Neural-network predictions for real and hypothetical materials

Compound; Symmetry; Theory; C13 [GPa]
SrGa2Ag3; P6/mmm; ML-r2SCAN; 50
ZrI3; P63/mcm; ML-r2SCAN+rVV10; 5
YRhZn; P4/nmm; ML-r2SCAN; 75
Sn14Bi8Pt3Rh21S2; P1; ML-r2SCAN; 105
Ni2SbSe2; P63/mmc; ML-r2SCAN+rVV10; 31
Rb4Pt2Se3S; P1; ML-r2SCAN+rVV10; 17
TaZr5Zn6; Cmmm; ML-r2SCAN; 107
AgTaTeS5; P-1; ML-r2SCAN+rVV10; 16
CaLaMgAl2Si3O12(OH); P21/m; ML-r2SCAN; 82
LiGeO(VO4); Pnma; ML-r2SCAN; 59
InIrO4; P21/c; ML-r2SCAN; 153
La7Mg5Ga2SnIr4Rh2; Amm2; ML-r2SCAN; 62